Estimates for ideal, clean interfaces

With ML-r2SCAN+rVV10, we obtain for P21/m TaSe3(001) on P-3m1 Nd2O2S(0001) (remark: this method failed a lab check: work of separation) a work of interfacial separation of 0.6 J m-2.
With ML-r2SCAN+rVV10, we obtain for MgF2(110) (P4_2/mnm) deposited on BaAu2P4(011) (Fddd) a work of interfacial separation of 0.5 J m-2.
With ML-r2SCAN+rVV10, we obtain for Ta4AlC3(0001) (P6_3/mmc) deposited on Bi(0001) (R-3m) a work of interfacial separation of 1.5 J m-2.
With ML-r2SCAN+rVV10, we obtain for ZrSi2(010) (Cmcm) deposited on ZnIn2Se4(100) (I-4) (remark: this method failed a lab check: work of separation) a work of interfacial separation of 1.5 J m-2.
Calculations on Fm-3m Co2MnGa(100) on Fm-3m HfC(100) with ML-r2SCAN+rVV10 yield a work of interfacial separation of 3.4 J m-2.
Calculations on Pnnm NiSb2(010) on Fm-3m KF(100) with ML-r2SCAN+rVV10 (remark: this method failed a lab check: work of separation) yield a work of interfacial separation of 0.2 J m-2.
Calculations on Fm-3m Yb(111) on R-3m Ge4As2Te7(0001) with ML-r2SCAN+rVV10 (remark: this method failed a lab check: work of separation) yield a work of interfacial separation of 1.4 J m-2.
Calculations on Pm-3m MgPd(110) on P6/mmm NbB2(10-11) with ML-r2SCAN+rVV10 yield a work of interfacial separation of 2.6 J m-2.